At the ML-HSE06 hybrid DFT level, rubidium hafnium vanadium chloride (Rb2HfVCl6) in P1 shows a predicted band gap of 2.1 eV.
According to ML-HSE06 hybrid DFT, Y3Sc2Ag14Sn9Te28 in Cmm2 has a predicted band gap of 0.0 eV.
According to ML-HSE06 hybrid DFT, ScAuGe in F-43m has a predicted band gap of 0.5 eV.
According to ML-HSE06 hybrid DFT, LaGeTaO6 in P312 has a predicted band gap of 5.0 eV.
At the ML-HSE06 hybrid DFT level, KF·4H2O in P21/c shows a predicted band gap of 7.3 eV.
According to ML-HSE06 hybrid DFT, barium magnesium sulfide (Ba3MgS5) in I4/mcm has a predicted band gap of 1.9 eV.
According to ML-HSE06 hybrid DFT, Bi4As2S3 in P-3m1 has a predicted band gap of 0.7 eV.
At the ML-HSE06 hybrid DFT level, RbNaCaGeO4 in I-4 shows a predicted band gap of 5.1 eV.
At the ML-HSE06 hybrid DFT level, CdAl4Sb4Se in R3m shows a predicted band gap of 1.6 eV.
According to ML-HSE06 hybrid DFT, NaMgZn3Sb3 in Pmm2 has a predicted band gap of 0.5 eV.
According to ML-HSE06 hybrid DFT, DySb3Se6 in P21/m (remark: 4f levels left out) has a predicted band gap of 1.1 eV.
According to ML-HSE06 hybrid DFT, potassium gallium hydride (K8Ga5H15) in Fd-3 has a predicted band gap of 3.9 eV.
According to ML-HSE06 hybrid DFT, sodium cadmium vanadium selenide (Na3Cd20VSe24) in R3 has a predicted band gap of 1.3 eV.
At the ML-HSE06 hybrid DFT level, intermetallic K2Ba2Pt in R-3m shows a predicted band gap of 0.0 eV.
At the ML-GW (G0W0@HSE06) level, calcium nickel oxide (CaNiO2) in P4/mmm shows a predicted band gap of 3.8 eV.
At the ML-HSE06 hybrid DFT level, MgUF6 in Fm-3m shows a predicted band gap of 3.7 eV.
According to ML-G0W0 with spin-orbit coupling, BaHfZrSnO7 in C2/c has a predicted band gap of 6.0 eV.
At the ML-HSE06 hybrid DFT level, LiAgCdSnSe2S2 in C2 shows a predicted band gap of 1.8 eV.
According to ML-HSE06 hybrid DFT, K3GdBePb3F14 in P-6m2 has a predicted band gap of 6.0 eV.
According to ML-DD-r2SCANH with spin-orbit coupling, magnesium metavanadate in Pbcn has a predicted band gap of 3.9 eV.
At the ML-GW (G0W0@r2SCAN) level, Tl3PO4 in P63 shows a predicted band gap of 4.3 eV.
According to ML-DD-r2SCANH with spin-orbit coupling, KTaVO5F in Cc has a predicted band gap of 5.1 eV.
At the ML-G0W0 with spin-orbit coupling level, K4Tl2H3S9 in P-31m shows a predicted band gap of 2.3 eV.
At the ML-HSE06 hybrid DFT level, Th5N4H8 in P-1 shows a predicted band gap of 2.3 eV.